Approximate values: calculated results with some random noise added.

According to approximate r2SCAN, the partition energy in In0.5Al0.5As relative to In0.5Ga0.5As for the copper interstitial at the interface between In0.5Al0.5As and the In0.5Ga0.5As(001) substrate (at a coverage of 1.44 × 10¹⁴ atoms cm⁻²) equals about 0.17 eV.
The (0/2-) thermodynamic transition level above the valence band edge for the Ti_Si-O_i associate in 4H-silicon carbide, according to approximate r2SCAN, is 2.19 eV.
Approximate r2SCAN+rVV10 with HSE06 band edges | the trigonal CaMg2As2(10-11)/B3 BeTe(110) heterojunction | CBO (CaMg2As2 − BeTe) | about 0.5 eV
Based on approximate HSE06+SOC, the CBO (In0.9375Ga0.0625As0.8125P0.1875 − InP) for InP/In0.9375Ga0.0625As0.8125P0.1875 on InP(001) is estimated at -0.4 eV.
If approximate HSE06+SOC is used for the AlGaSb (Al content 12.5%)–InAs heterointerface, coherently strained to (110)-oriented InAs, the resulting VBO (Al0.125Ga0.875Sb − InAs) is 0.64 eV.
The approximate r2SCAN functional places the 3D migration energy barrier Em for migration of the P interstitial in corundum aluminium oxide (R-3c, charge state +5) (remark: r2SCAN's barrier changed by +0.91 eV from the smaller supercell to the larger, so it may not be converged in the cell's size) at about 3.80 eV.
What does approximate r2SCAN give for the lowest total energy found for defects 3.79 Å apart minus that of the nearest pair in the 0 charge state of the Al_Zn-N_O associate in zinc(II) oxide (ZnO)? about 0.27 eV.
System: SnS on WTeS (remark: this method failed a lab check: barrier for holes); functional: approximate r2SCAN+rVV10 with HSE06 band edges; VBO (WTeS − SnS): -1.08 eV.
Method: approximate r2SCAN; property: strongest segregation energy; structure: titanium containing dissolved gold at 850 kelvin; value: about -0.73 eV.
We consider Si migration by the vacancy mechanism in Ir (Fm-3m, fcc, on Ir's site, paired with a vacancy of Ir), for which the approximate r2SCAN diffusivity activation energy EA is 3.10 eV.
Approximate r2SCAN+rVV10 with HSE06 band edges | the orthorhombic CaTiO3(100)/bixbyite Lu2O3(110) heterojunction | VBO (CaTiO3 − Lu2O3) | about -1.1 eV
